These calculated values have been blurred a little, so none is exact

polar orthorhombic HfO2, nearest-neighbour configuration of the O_i defect and Zr at a site normally held by Hf
functional: approximate HSE06
pair binding energy at total charge 0: -0.17 eV